Estimates, from a fitted model

# ML-estimated Youngs modulus [GPa]; ML-estimated volume per atom [Å³]
Ba2 N2 O11 Zr6 196, 13.92
Pt₀.₇Mg₀.₃ 193, 15.42
Ta₀.₃₃Au₀.₀₄₄Cu₀.₁₇₆Ga₀.₄₅ 223, 15.31
Ba1 P1 S1 57, 27.6
As1 Fe1 Hf1 210, 15.13
Mg₀.₉₅Sr₀.₀₅O 275, 9.75
Nd4 O9 Ti1 Zn1 163, 13.94
LuMn₆Ga₀.₃₃Ge₅.₆₇ 210, 14.70
LuTe2Ag 55, 28.7
ScO (scandium monoxide) 265, 11.30
HfTiWC3 480, 10.99
C1 Pt1 Zr2 216, 15.90
Ti₀.₉Zr₀.₁B₂ 558, 8.79
Nb₀.₁Ti₀.₉C 469, 10.56
K2TiZnSb2 (F-43m) 36.4, 30.0
Nb₀.₅₀₄₉Sn₀.₀₅₆₁Mo₀.₃₆₆Co₂.₀₇₃ (Fd-3m, No. 227) 265, 12.54